Rough figures, taken from calculations and perturbed at random

{"compound": "m-HfO2", "system": "vacancy–Ba defect pair (V_O–Ba_Hf)", "method": "approximate HSE06", "transition level above valence band (-1/-2) [eV]": 5.51}
{"compound": "4H-SiC", "space_group": "P63mc", "system": "S on C's site next to Si on C's site", "method": "approximate HSE06", "binding energy (positive if they attract) (S_C(+2) + Si_C(0) → S_C–Si_C(+2)) [eV]": 0.42}
{"compound": "monoclinic ZrO2", "space_group": "P2_1/c", "system": "vacancy–Ta defect pair (V_O–Ta_Zr)", "method": "approximate HSE06", "binding energy (positive if they attract) (Ta_Zr(+1) + v_O(0) → Ta_Zr–v_O(+1)) [eV]": 0.51}